Properties predicted by machine learning for possibly hypothetical materials (not first-principles results):

amorphous SiO2/HfO2 with an oxide layer of 75% Ta and 25% P by ML-DFT-r2SCAN (remark: a learned potential made the glass; this method failed a lab check; the HfO2 is largely crystalline) -> Vth shift -0.31 V
amorphous SiO2/HfO2 interface with 10.9×10¹⁴ cations per cm² (50% P, 50% W) added as an oxide layer by ML-DFT-r2SCAN (remark: a learned potential made the glass; this method failed a lab check; the HfO2 is largely crystalline) -> Vth shift -0.35 V
a-SiO2/a-HfO2 heterostructure with a ternary oxide interlayer of 75 cation% Ti and 25 cation% Nb by ML-DFT-r2SCAN (remark: a learned potential made the glass; this method failed a lab check; the HfO2 is largely crystalline) -> Vth shift -0.12 V
a-SiO2/a-HfO2 heterostructure with a ternary oxide interlayer of 75 cation% Te and 25 cation% Ag by ML-DFT-r2SCAN (remark: a learned potential made the glass; this method failed a lab check; the HfO2 is largely crystalline) -> Vth shift -0.94 V
a-SiO2/a-HfO2 heterostructure with a ternary oxide interlayer of 75 cation% C and 25 cation% Y by ML-DFT-r2SCAN (remark: a learned potential made the glass; this method failed a lab check; the HfO2 is largely crystalline) -> Vth shift -0.50 V
a-SiO2/a-HfO2 heterostructure with a ternary oxide interlayer of 75 cation% P and 25 cation% Tb by ML-DFT-r2SCAN (remark: a learned potential made the glass; this method failed a lab check; the HfO2 is largely crystalline) -> Vth shift -0.42 V
a-SiO2/a-HfO2 heterostructure with a ternary oxide interlayer of 50 cation% Bi and 50 cation% Sr by ML-DFT-r2SCAN (remark: a learned potential made the glass; this method failed a lab check; the HfO2 is largely crystalline) -> Vth shift -1.04 V
a-SiO2/a-HfO2 heterostructure with a ternary oxide interlayer of 75 cation% Ga and 25 cation% Ho by ML-DFT-r2SCAN (remark: a learned potential made the glass; this method failed a lab check; the HfO2 is largely crystalline) -> Vth shift -0.02 V